compound	method	remark	formation energy [eV atom⁻¹]
amorphous Sr62As26Al12 oxide	ML-r2SCAN meta-GGA	a learned potential made the glass	-2.87